Surrogate-model predictions

the Zr(0001)–ZrO2-terminated BaZrO$_{3}$(001) (cubic perovskite type) interface was studied in ML-predicted r²SCAN+rVV10 (remark: this method failed a lab check: a work of adhesion's change between two substrates), where its work of separation equals 1.9 J/m2.